Machine-learning estimates for real and hypothetical materials:

When amorphous Si17S75Te8 is calculated with an ML model of a learned potential, the density is 2.2 g/cm³.
When amorphous Ta-doped ZnO (4 cation % Ta) is calculated with an ML model of a learned potential, the density is 4.5 g/cm³.
When amorphous silicon-antimony-tellurium-selenium (21 at.% Si, 8 at.% Sb, 7 at.% Te and 64 at.% Se) is calculated with an ML model of a learned potential, the density is 3.8 g/cm³.
We ran an ML model of a learned potential on a-Si0.51Sc0.49O1.365N0.26 and found that its density is 3.1 g/cm³.